PrRh3B (space group P4mm), (111) surface by an ML model of the study of adsorption in HSE06+D4 (starting from r2SCAN's structures) → Cl adsorption energy (HSE06+D4) -2.28 eV
hexagonal Co3W (space group P6_3/mmc), (0001) facet by an ML model of the study of adsorption in HSE06+D4 (starting from r2SCAN+rVV10's structures) → O adsorption energy (HSE06+D4) -1.09 eV
tetragonal CHfN2Zr2 (space group I4/mmm), (001) facet by an ML model of the study of adsorption in HSE06 (starting from r2SCAN's structures) → ΔE_H* (HSE06) 0.09 eV
triclinic Fe5MgO24V6 (space group P1), (-121) facet by ML-BEEF-vdW, on RPBE's structures → adsorption energy ΔE_N calculated with the BEEF-vdW functional 2.08 eV
hexagonal Au3LiSn4 (space group P6_3mc), (10-14) facet by an ML model of the study of adsorption in HSE06+D4 (starting from r2SCAN's structures) → H adsorption energy (HSE06+D4) -0.01 eV
rhombohedral Mg3N6Te2 (space group R-3), (10-11) facet by an ML model of the study of adsorption in HSE06 (starting from r2SCAN's structures) → ΔE_H* (HSE06) -0.86 eV
cubic CaInZn2 (space group Fm-3m), (100) facet by an ML model of the study of adsorption in HSE06 (starting from r2SCAN's structures) → adsorption energy E_ads of OH calculated with the HSE06 hybrid functional -1.28 eV
orthorhombic NaO4SiY (space group Pnma), (010) facet by ML-RPBE → DFT-RPBE adsorption energy E_ads of O 2.11 eV
rhombohedral AuCa3Zn8 (space group R3m), (0001) facet by ML-RPBE → DFT-RPBE adsorption energy E_ads of O -1.05 eV
ErScO3 (space group Pnma), (100) surface by an ML model of the study of adsorption in HSE06+D4 (starting from r2SCAN's structures) → ΔE_ads(OH) at the HSE06-D4 level 0.71 eV
monoclinic MoO6Tl2 (space group Cm), (12-1) facet by ML-r2SCAN → DFT-r2SCAN CO adsorption energy -0.70 eV
Sr2MgAg3 (space group Cm), (111) surface by an ML model of the study of adsorption in HSE06+D4 (starting from r2SCAN+rVV10's structures) → O adsorption energy (HSE06+D4) -1.67 eV
monoclinic N4ScZr3 (space group C2/m), (010) facet by an ML model of the study of adsorption in HSE06+D4 (starting from r2SCAN+rVV10's structures) → ΔE_ads(CO) at the HSE06-D4 level -0.99 eV
K2TiAlSiAu7 (space group P4mm), (102) surface by ML-r2SCAN → DFT-r2SCAN H2O adsorption energy -0.81 eV
tetragonal Al2SiTe (space group I-42d), (110) facet by an ML model of the study of adsorption in HSE06 (starting from r2SCAN+rVV10's structures) → ΔE_S* (HSE06) -0.89 eV
trigonal Ba5Co4Rh3Ru3Y (space group P-3m1), (0001) facet by ML-RPBE → DFT-RPBE adsorption energy E_ads of H -0.37 eV
rhombohedral AgCrO2 (space group R-3m), (01-12) facet by ML-RPBE → E_ads of CO (RPBE) -0.32 eV
hexagonal PtTa (space group P6_3/mmc), (11-20) facet by ML-r2SCAN → adsorption energy E_ads of N at the r2SCAN level -1.94 eV
orthorhombic GeTi (space group Pnma), (210) facet by an ML model of the study of adsorption in HSE06 (starting from r2SCAN's structures) → ΔE_H* (HSE06) -0.07 eV
monoclinic Mn9Mo2Sc (space group C2), (001) facet by ML-BEEF-vdW, on RPBE's structures → adsorption energy ΔE_H calculated with the BEEF-vdW functional -0.77 eV
YAg2Al3 (space group P6/mmm), (10-10) surface by ML-RPBE → E_ads of CO (RPBE) -0.96 eV
KB6 (space group P6/mmm), (11-20) surface by ML-RPBE → DFT-RPBE adsorption energy E_ads of H -0.81 eV
tetragonal Al2Cu (space group P4/mmm), (103) facet by ML-RPBE → DFT-RPBE adsorption energy E_ads of S -1.57 eV
orthorhombic CdGeHg2Se4 (space group Pmn2_1), (230) facet by an ML model of the study of adsorption in HSE06+D4 (starting from r2SCAN's structures) → H adsorption energy (HSE06+D4) 0.71 eV
Ge5TeS4 (space group Cm), (001) surface by an ML model of the study of adsorption in HSE06 (starting from r2SCAN+rVV10's structures) → adsorption energy E_ads of CO calculated with the HSE06 hybrid functional -0.05 eV
Ni2NbGa (space group P63/mmc), (10-10) surface by ML-RPBE → E_ads of OH (RPBE) -1.14 eV
TlInSe2 (space group I4/mcm), (101) surface by an ML model of the study of adsorption in HSE06+D4 (starting from r2SCAN+rVV10's structures) → ΔE_ads(CO) at the HSE06-D4 level -0.21 eV
MnPd4In (space group P21/m), (013) surface by ML-RPBE → E_ads of CO (RPBE) -1.22 eV
Li3Mg2SbO6 (space group C2/m), (110) surface by an ML model of the study of adsorption in HSE06+D4 (starting from r2SCAN's structures) → ΔE_ads(H2O) at the HSE06-D4 level -1.13 eV
trigonal RuSn4 (space group P-3m1), (10-13) facet by an ML model of the study of adsorption in HSE06 (starting from r2SCAN's structures) → ΔE_S* (HSE06) -0.56 eV
AuBe5-type Cu5Zr, (100) facet by ML-RPBE → DFT-RPBE adsorption energy E_ads of O -1.40 eV
orthorhombic MgO12W3Zr (space group Pna2_1), (010) facet by ML-r2SCAN → adsorption energy E_ads of H at the r2SCAN level -0.06 eV